Output of a DFT surrogate for real and hypothetical materials.

## amorphous Si84Ti11Mg5 oxide
ML-DFT (r2SCAN) results
remark: a learned potential made the glass
E_form: -2.94 eV atom⁻¹